formula & method & remark & Young's modulus [GPa] \\
\hline
Si25.3Sr6.1Al4.7O63.8 glass & ML-r2SCAN+rVV10 & a learned potential made the glass & 66 \\
amorphous Al38B36Na20Sr6 oxide & ML-r2SCAN+rVV10 & a learned potential made the glass & 59 \\
Hf25.1Ba12.4O62.5 glass & ML-r2SCAN+rVV10 & a learned potential made the glass & 86 \\
antimony-phosphorus-tellurium glass (8 at.% Sb, 8 at.% P and 84 at.% Te) & ML-r2SCAN+rVV10 & a learned potential made the glass & 20.0 \\
Si19.7Sr9.7La6.2Ba3.1O61.4 glass & ML-r2SCAN+rVV10 & a learned potential made the glass & 65 \\
amorphous Zn29Te66Se5 & ML-r2SCAN+rVV10 & a learned potential made the glass & 25.4 \\
Si17Zr10.5Sr8.7O63.8 glass & ML-r2SCAN+rVV10 & a learned potential made the glass & 76 \\
hafnium-silicon-boron glass (23 at.% Hf, 52 at.% Si and 25 at.% B, ρ = 2.320 g/cm³) & ML-r2SCAN+rVV10 & a learned potential made the glass & 142 \\